Machine-learning estimates, not calculations

ML-r2SCAN+rVV10 predicts that I4/mmm NbGa3(101) on I41/amd ZrSiO4(110) (remark: this method failed a lab check: work of separation) has a work of separation (WoS) of 1.05 J/m2.
ML-r2SCAN+rVV10 gives trigonal La2O2S(0001)/orthorhombic InI(010) a work of separation (WoS) of 0.37 J/m2.